Estimates only: a machine-learned model predicted what each named method would give, and no value below is a calculation or measurement. Some random noise has been added.

Evaluating the relaxed separation work (lower of the values for leaving the impurity on the film or on the substrate) for Cd(0001) on litharge-type SnO(001) with Mn at a coverage of 0.87 ML where the two meet (remark: not checked against measurements) with estimated r2SCAN gives 0.81 J/m2.
The estimated r2SCAN data give the work of separation (relaxed, with the impurity staying on whichever surface gives the lower energy) for the Sr(111)-on-Ta-ended Ta2N(10-11) (ε-Fe2N structure) interface carrying 9.4e14 B atoms per square centimetre (remark: not checked against measurements) as 2.8 J/m².
The estimated r2SCAN result for the relaxed separation work (lower of the values for leaving the impurity on the film or on the substrate) of Ti(0001) bonded to bismite-type Bi2O3(-101) with 3.3 atoms of H per square nanometre in between (remark: not checked against measurements) is 4.6 J/m².
Entry for the defect in silicon made by adding interstitial O to a dopant-vacancy complex of composition NV (remark: all defects neutral): estimated HSE06 binding energy of the added interstitial = 2.7 eV.
For Sc at an interstitial site and a single Hf atom replacing Si side by side in silicon (remark: all defects neutral), estimated HSE06 gives the binding energy as 1.23 eV.
We report the estimated r2SCAN+rVV10 work of separation (relaxed separated slabs minus the joined interface, per unit area, with the impurity on its preferred side) for rutile-type SnO2(100) coated with Ag(111), with O at an areal density of 7.9 nm^-2 at the boundary (remark: this method failed a lab check: a work of adhesion's change between two substrates) as about 0.94 J/m2.
Our estimated HSE06 estimate of the pairwise binding energy for an interstitial Mo atom in the first coordination shell of an extra O atom between lattice sites in Si (remark: all defects neutral) is 0.3 eV.
In the estimated r2SCAN description of an overlayer of Au(001) on IrO2(100) (rutile structure) with 0.40 ML of B at the buried interface (remark: not checked against measurements), the relaxed work of separation (cost per unit area of detaching the film, with the impurity on the more favourable face) is 0.83 J/m2.
